Within ML-r²SCAN+rVV10, glassy Hf$_{0.5}$La$_{0.34}$Zr$_{0.16}$O$_{x}$N$_{y}$ (N/(N+O) = 0.46) (remark: a learned potential made the glass) is found to have a formation energy E$_{f}$ of -2.76 eV per atom.

Within ML-DFT (r2SCAN), melt-quenched amorphous B$_{20}$Fe$_{28}$Zr$_{52}$ (remark: a learned potential made the glass) is found to have a formation energy E$_{f}$ of -0.09 eV per atom.

Within ML-r²SCAN+rVV10, glassy Si$_{0.62}$Sn$_{0.38}$O$_{2}$ (remark: a learned potential made the glass) is found to have a formation energy E$_{f}$ of -2.44 eV per atom.

amorphous Ti47Hf44K9 oxide was studied in ML-r²SCAN+rVV10 (remark: a learned potential made the glass), where its formation energy E$_{f}$ equals -3.48 eV per atom.

Within ML-r²SCAN+rVV10, amorphous Ge56Si22S22 (remark: a learned potential made the glass) is found to have a formation energy E$_{f}$ of -0.02 eV per atom.

melt-quenched amorphous Ni$_{62}$Zr$_{38}$ was studied in ML-DFT (r2SCAN) (remark: a learned potential made the glass), where its formation energy E$_{f}$ equals -0.33 eV per atom.

glassy Zr$_{0.66}$Sc$_{0.34}$O$_{x}$N$_{y}$ (N/(N+O) = 0.11) was studied in ML-r²SCAN+rVV10 (remark: a learned potential made the glass), where its formation energy E$_{f}$ equals -3.46 eV per atom.

glassy Y$_{0.68}$Hf$_{0.26}$Zr$_{0.06}$O$_{x}$N$_{y}$ (N/(N+O) = 0.44) was studied in ML-r²SCAN+rVV10 (remark: a learned potential made the glass), where its formation energy E$_{f}$ equals -2.83 eV per atom.

Within ML-r²SCAN+rVV10, glassy Hf$_{0.71}$La$_{0.18}$Lu$_{0.11}$O$_{x}$N$_{y}$ (N/(N+O) = 0.5) (remark: a learned potential made the glass) is found to have a formation energy E$_{f}$ of -2.71 eV per atom.

Within ML-r²SCAN+rVV10, glassy P$_{0.7}$H$_{0.3}$ (2.044 g/cc) (remark: a learned potential made the glass) is found to have a formation energy E$_{f}$ of 0.16 eV per atom.

Within ML-r²SCAN+rVV10, glassy SiO$_{2}$-Ga$_{2}$O$_{3}$ (25 mol% Ga$_{2}$O$_{3}$, balance SiO$_{2}$) (remark: a learned potential made the glass) is found to have a formation energy E$_{f}$ of -2.56 eV per atom.

Within ML-r²SCAN+rVV10, glassy Al$_{2}$O$_{3}$/ZnO-doped SnO$_{2}$ (16.3 mol% Al$_{2}$O$_{3}$ and 5.8 mol% ZnO) (remark: a learned potential made the glass) is found to have a formation energy E$_{f}$ of -2.10 eV per atom.

Within ML-r²SCAN+rVV10, amorphous Mn39Bi33Sn28 oxide (remark: a learned potential made the glass) is found to have a formation energy E$_{f}$ of -1.74 eV per atom.

glassy Ti$_{0.86}$Al$_{0.08}$Zr$_{0.06}$O$_{1.96}$ was studied in ML-r²SCAN+rVV10 (remark: a learned potential made the glass), where its formation energy E$_{f}$ equals -3.32 eV per atom.

glassy P$_{34}$Se$_{15}$Te$_{51}$ was studied in ML-r²SCAN+rVV10 (remark: a learned potential made the glass), where its formation energy E$_{f}$ equals 0.14 eV per atom.

Within ML-r²SCAN+rVV10, glassy Hf$_{0.64}$Y$_{0.36}$O$_{x}$N$_{y}$ (N/(N+O) = 0.17) (remark: a learned potential made the glass) is found to have a formation energy E$_{f}$ of -3.42 eV per atom.